## ZnxCd1−xSe (x = 0.5)/In0.4375Al0.5625As0.4375P0.5625 heterojunction grown on GaAs(001)
ML-HSE06+SOC results
remark: this method failed a lab check
hole barrier from the first layer into the second: -0.29 eV